Estimated by a model fitted to DFT

crystal	space group	case	method	remark	result
β-Si3N4	-	P on Si's site next to Sn on Si's site	ML-HSE06	shallow levels aren't counted	-1/-3 thermodynamic level below the CBM 0.97 eV
α-Al2O3	-	nearest-neighbor pair of P substituting for Al and C replacing an O atom	surrogate HSE06	shallow levels aren't counted	distance of the +5/+4 level below the conduction band 7.08 eV
monoclinic ZrO2	P21/c	Na_Zr-Nb_Zr complex	estimated HSE06	shallow levels aren't counted	energy of the -2/-3 transition below the conduction band bottom 0.75 eV
diamond-cubic Ge	Fd-3m	first-neighbour pair formed by Si occupying one Ge site and a single Mn interstitial	estimated HSE06	shallow levels aren't counted	transition level below conduction band (+1/0) 0.15 eV